These calculated values have been blurred a little, so none is exact

Task: estimate the approximate HSE06 result for Lu on Hf's site next to Mg on Hf's site in monoclinic HfO2 (P21/c).
Answer: association energy (isolated defects minus complex) for (Lu(Hf)–Mg(Hf))^{3-} from Lu(Hf)^{1-} + Mg(Hf)^{2-} -0.4 eV